Predictions of a model fitted to DFT for real and hypothetical materials.

SbAuGaAl in #47 by ML-r2SCAN => formation energy from the elements -0.04 eV per atom
Ba<sub>7</sub>Pd<sub>12</sub>B<sub>12</sub> in #166, one boron and one palladium atom with their lattice sites swapped, charge: 0 by ML-r2SCAN => formation energy of a pair of neighbouring anti-site defects 2.19 eV
Be<sub>3</sub>In<sub>2</sub>Te<sub>4</sub> in #119 by ML-r2SCAN => average linear thermal expansion coefficient at 300 K 13.1 ppm/K
tetragonal YSi<sub>2</sub>(001) on rutile RuO<sub>2</sub>(101) by ML-r2SCAN+rVV10 (remark: this method failed a lab check) => work of separation W<sub>sep</sub> 3.40 J/m²
Ni<sub>2</sub>In<sub>3</sub>/GaP(100) stack by ML-r2SCAN => energy per unit interface area 0.96 J/m²
R-3c InF3(01-12) on I4/mmm Ba2HfS4(001) by ML-r2SCAN+rVV10 with HSE06 band edges => VBO (InF<sub>3</sub> relative to Ba<sub>2</sub>HfS<sub>4</sub>) -4.23 eV
ScIn3S6 in I41/amd, In vacancy by ML-r2SCAN+rVV10 with HSE06 band edges (remark: further charges may be stable) => acceptor ionization energy (0/1-) 0.93 eV
Pbcn W2C(010) on Pnnm CuSe2(101) by ML-r2SCAN+rVV10 (remark: this method failed a lab check) => work of separation W<sub>sep</sub> 3.28 J/m²
Gd2YAgAu2In3 in Amm2 by ML-r2SCAN => plasma energy 3.13 eV
amorphous Ti<sub>0.72</sub>Hf<sub>0.23</sub>Y<sub>0.05</sub>O<sub>1.98</sub> by ML-r2SCAN (remark: a learned potential made the glass) => static dielectric constant ε<sub>0</sub> 27.1
amorphous Si66Mg34 oxynitride with 24% N by ML-HSE06 (remark: a learned potential made the glass) => estimated E<sub>g</sub> including tail states 4.45 eV
amorphous C42Si41N17 at 2.453 g/cm³ by ML-r2SCAN+rVV10 (remark: a learned potential made the glass) => Young's modulus of elasticity 199 GPa
Ca<sub>16</sub>Hf<sub>8</sub>Re<sub>7</sub>TcN<sub>40</sub> in #2 by ML-r2SCAN => ε<sub>∞</sub> 8.3
VNiBi<sub>2</sub>H<sub>6</sub>F<sub>6</sub> in #31 by ML-r2SCAN+U and HSE06 => static dielectric constant 12.3
Im-3m Ta(100) on F-43m ZnSe(110) by ML-r2SCAN+rVV10 (remark: this method failed a lab check) => work of separation W<sub>sep</sub> 2.27 J/m²
Ga<sub>2</sub>TeS<sub>2</sub> in #9, H<sub>S</sub> by ML-HSE06 (remark: further charges may be stable) => acceptor ionization energy (0/1-) 1.39 eV
Fe<sub>3</sub>In<sub>5</sub>O<sub>12</sub> in #8, temperature: 300 by ML-r2SCAN => κ<sub>L</sub> (avg., isotopically pure, 300 K, r2SCAN-BTE) 9.0 W/(m·K)
Mn2Cu3Pd in R-3m, (12-32) surface by ML-r2SCAN => electron work function 4.27 eV
Fe<sub>2</sub>Au(111) surface in #63 by ML-r2SCAN => energy of hydrogen adsorption with the regularized-restored SCAN (r²SCAN) functional -0.53 eV
trigonal SnS<sub>2</sub>(0001) with a trigonal CdAs<sub>2</sub>O<sub>6</sub>(10-10) overlayer by ML-r2SCAN+rVV10 with HSE06 band edges => VBO (CdAs<sub>2</sub>O<sub>6</sub> relative to SnS<sub>2</sub>) -2.82 eV
Pb3ZrTi2O9 in Pmm2, V on Ti's site by ML-r2SCAN with HSE06 band edges (remark: further charges may be stable) => acceptor ionization energy (0/1-) 2.20 eV
double perovskite Ca<sub>3</sub>WO<sub>6</sub>(001) with a tetragonal LuVO<sub>4</sub>(110) overlayer by ML-r2SCAN+rVV10 with HSE06 band edges => VBO (LuVO<sub>4</sub> relative to Ca<sub>3</sub>WO<sub>6</sub>) -0.57 eV
Ba6Mg3Sn4S15 in Fdd2 by ML-r2SCAN+rVV10 => shear modulus G 18.8 GPa
GdRh<sub>2</sub>(210) surface in #225 by ML-r2SCAN => electron work function 3.65 eV
LuMg<sub>2</sub>SbO<sub>6</sub> in #148, Zr<sub>Lu</sub>, Δμ at the growth limit of lowest defect ΔH<sub>f</sub> by ML-r2SCAN with HSE06 band edges (remark: further charges may be stable) => formation energy with the Fermi level at midgap -0.09 eV
LaAl(211) surface in #221 by ML-r2SCAN => electron work function 2.93 eV
Ag(100)–antimonene monolayer interface by ML-r2SCAN+rVV10 => unrelaxed interfacial cleavage energy 0.89 J/m²
KNbO3/AgSbO3 on RbNbO3(001) by an ML model of a dielectric-dependent hybrid + SOC (remark: this method failed a lab check) => VBO (KNbO<sub>3</sub> relative to AgSbO<sub>3</sub>) -0.55 eV
MnTe in #2 by ML-r2SCAN, quasi-harmonic to first order => mean linear thermal expansion coefficient at 300 K from r2SCAN 13.8 ppm/K
In(001)–TiS<sub>3</sub> monolayer interface by ML-r2SCAN+rVV10 with HSE06 band edges (remark: this method failed a lab check) => n-type SBH 0.19 eV
HfPt<sub>3</sub>/AlP(110) stack by ML-r2SCAN with HSE06 band edges (remark: this method failed a lab check) => n-type SBH 0.76 eV
BaZnSiO<sub>4</sub> in #33 by ML-r2SCAN, quasi-harmonic to first order => mean linear thermal expansion coefficient at 300 K from r2SCAN 8.1 ppm/K